Estimates, from a fitted model

# ML-estimated volume per atom V₀ [Å^3]; ML-estimated Debye temperature [K]; ML-estimated melting temperature [K]; ML-estimated modulus of compression [GPa]; ML-estimated formation enthalpy [eV/atom]
Tl3BCl12 = 29, 110, 337, 10.1, -0.84
AgScTe<sub>2</sub> = 27, 180, 1322, 46.8, -0.92
Ca<sub>2</sub>BiSe<sub>5</sub> = 26, 200, 1188, 40.1, -1.16
TaYbSe<sub>2</sub>O<sub>8</sub> = 13.8, 330, 1325, 55, -2.16
AgGe = 18.5, 230, 695, 80, 0.09
Rb<sub>3</sub>P<sub>6</sub>N<sub>11</sub> (space group P2<sub>1</sub>3, cubic) = 13.7, 530, 1286, 91, -0.74
Sr3Er2O5Cl2 = 18.1, 330, 2013, 78, -3.44
CsB5H5 (space group P21/c) = 13.9, 240, 706, 13.8, -0.37
Li6.4Mn1.6Pb3 = 18.9, 220, 871, 34.3, -0.27
V<sub>2</sub>BS<sub>2</sub> = 13.4, 450, 1767, 89, -0.97
Bi<sub>4</sub>Fe<sub>3</sub>Zn<sub>4</sub>B<sub>3</sub>O<sub>19</sub> = 11.9, 370, 1272, 118, -1.81
HC9O2Cl6 = 16.0, 200, 473, 10.0, -0.15
LiIn3Si2O8F2 = 11.7, 470, 1747, 125, -2.58
KH2(TaO3)3 = 11.6, 460, 1615, 152, -2.64
CsAsK2O4 = 19.2, 250, 1233, 33.9, -2.00
Ba<sub>3</sub>Sb<sub>4</sub>Bi<sub>2</sub>O<sub>16</sub> = 14.9, 360, 1594, 96, -2.04
SrSm2Te4 = 35, 180, 1667, 39.7, -1.72
AlTl3Ga2S6 = 24, 190, 1039, 32.9, -0.82
InH<sub>8</sub>N<sub>2</sub>F<sub>5</sub> = 8.7, 340, 532, 25.2, -1.36
In<sub>4</sub>Y<sub>5</sub>Eu<sub>2</sub> = 30, 200, 1449, 45.8, -0.52
K6PbO5 = 19.7, 270, 1084, 39.8, -1.44
C<sub>6</sub>H<sub>7</sub>O<sub>2</sub>S<sub>4</sub>Br = 13.5, 220, 432, 9.6, -0.11
Cu<sub>4</sub>Sr<sub>5</sub>ClF<sub>17</sub> = 14.7, 350, 1300, 65, -3.13
BiC3OS9H6 = 17.6, 210, 509, 13.2, -0.19